TaCuCr (Cmcm) by ML-r²SCAN => K_0 185 GPa
V2Sc2C3N (R-3m, No. 166) by ML-r²SCAN => K_0 246 GPa